Predictions of a model fitted to DFT for materials that may not exist.

[ML-r2SCAN] orthorhombic Ca2Ir2AgPt in Ibam, orthorhombic: elastic constant C33 = 176 GPa